{"formula": "Sc4MgAg5", "sg": "P4/mmm", "xc": "ML-DFT-r2SCAN", "average imaginary part of the interband relative permittivity (800–2500 nm)": 20.9}
{"formula": "Ca2Y2Sn2S", "sg": "I4/mmm", "xc": "ML-DFT-r2SCAN", "average imaginary part of the interband relative permittivity (800–2500 nm)": 12.9}
{"formula": "LaZn3", "sg": "Pmmn", "xc": "ML-DFT-r2SCAN", "average imaginary part of the interband relative permittivity (800–2500 nm)": 37.8}
{"formula": "Sr2IrP", "sg": "Amm2", "xc": "ML-r2SCAN+rVV10", "average imaginary part of the interband relative permittivity (800–2500 nm)": 9.8}
{"formula": "La3Y2Sb3", "sg": "P63/mcm", "xc": "ML-r2SCAN+rVV10", "average imaginary part of the interband relative permittivity (800–2500 nm)": 22.2}
{"formula": "Sc4NbGe8", "sg": "R-3m", "xc": "ML-DFT-r2SCAN", "average imaginary part of the interband relative permittivity (800–2500 nm)": 43.2}
{"formula": "La2Ag3AuRu4", "sg": "P-4m2", "xc": "ML-DFT-r2SCAN", "average imaginary part of the interband relative permittivity (800–2500 nm)": 41.1}
{"formula": "Sr6Al3Si9Pd10", "sg": "P-6m2", "xc": "ML-DFT-r2SCAN", "average imaginary part of the interband relative permittivity (800–2500 nm)": 33.8}
{"formula": "La2TeO4", "sg": "I4/mmm", "xc": "ML-DFT-r2SCAN", "average imaginary part of the interband relative permittivity (800–2500 nm)": 0.1}
{"formula": "La5Sb2TeAs2", "sg": "Immm", "xc": "ML-r2SCAN+rVV10", "average imaginary part of the interband relative permittivity (800–2500 nm)": 2.2}
{"formula": "LaPd2Ca2", "sg": "I4/mmm", "xc": "ML-DFT-r2SCAN", "average imaginary part of the interband relative permittivity (800–2500 nm)": 30.6}
{"formula": "La4MgZn2Al", "sg": "R-3m", "xc": "ML-DFT-r2SCAN", "average imaginary part of the interband relative permittivity (800–2500 nm)": 33.8}
{"formula": "YbMn2GaCuSb4", "sg": "Pca21", "xc": "ML-r2SCAN+rVV10", "average imaginary part of the interband relative permittivity (800–2500 nm)": 27.3}
{"formula": "Sc5ZrCu4", "sg": "P41", "xc": "ML-DFT-r2SCAN", "average imaginary part of the interband relative permittivity (800–2500 nm)": 37.8}
{"formula": "ZrNi7", "sg": "R-3m", "xc": "ML-DFT-r2SCAN", "average imaginary part of the interband relative permittivity (800–2500 nm)": 55.6}
{"formula": "SrCo6Ge4", "sg": "P-6m2", "xc": "ML-DFT-r2SCAN", "average imaginary part of the interband relative permittivity (800–2500 nm)": 39.0}